Crystal; Symmetry; Theory; Valence-band hole effective mass [m0]
Cs₃VCl₆; P2₁/c; ML-r2SCAN+U+rVV10; 24